Neither calculated nor measured, every value below is a machine-learned model's estimate of what the named method would find. Some random noise has been added.

In the case of the S-on-Mo substitution next to the Zn adatom in monolayer MoTe2, the binding energy (cost of moving the two defects far apart, all species neutral) from estimated HSE06 is 2.5 eV.
The predicted neutral-state binding energy for a complex of interstitial Cl and an extra Zn atom between lattice sites at nearest-neighbour separation in zinc-blende ZnSe, using estimated HSE06, is 2.3 eV.
The value we adopt for the estimated HSE06 pair binding energy (energy of the isolated neutral defects minus that of the neutral pair) of the 1NN complex of Si substituting for O with an interstitial Mn atom in quartz-type GeO2 is 3.0 eV.
The estimated HSE06 data give the pair dissociation energy (energy needed to split the neutral pair into isolated neutral defects) for a defect pair in HfO2 (P21/c) with a single Se atom replacing O next to the S_i defect as 0.4 eV.
With the estimated HSE06 functional, the pair binding strength (energy by which the neutral pair lies below its separate neutral constituents) for the defect formed when the Zn monovacancy captures one Ta atom in an interstitial position in ZnS (F-43m) works out to 6.5 eV.
